Estimates, from a fitted model

ML-estimated enthalpy of formation from the elements [eV/atom]
ZrBr4: -1.58
Na2SrAlCu3F13: -2.87
YGe2: -0.66
Bi4O18Sm6Sr3: -2.81
In5Sb3S3: -0.40
Gd0.4Al1.6O3: -3.56
CaBeGe2O6: -2.55
Na2FeS2: -1.06
Mg0.39Cd0.61S: -1.11
Ti4Cd: -0.02
CsClO2F2 (No. 63): -1.14
V3Mn: -0.14
NaZr2: 0.06
BiS: -0.30
LuGaO3: -3.11
Mg(GaH4)2: 0.00
Cu2AsHSe5: -0.12
Br3Sc: -1.99
Fe3I: -0.05
SrBi2O4: -1.82
RbFeH4: -0.16
TiPd5: -0.42
Ca3Se14 (No. 14): -0.73
Sc1.28Zr0.5F2.72: -3.38
Lu2SiI2O4: -2.96
Co5Ga3 (No. 140): -0.21
Nb2O: -1.45
Hf4Rh2N: -1.08
F10Li4Zn3: -2.90
Hg3As2: 0.06
ZnHClO: -1.42
Na2H2TeO5: -1.47